Values estimated by a neural network for real and hypothetical materials (not simulated directly).

Calculations on Si(001) contacted by ZrTe$_{3}$, with Al segregation with ML-r²SCAN with HSE06 band edges (remark: this method failed a lab check) yield a p-type SBH of 0.73 eV.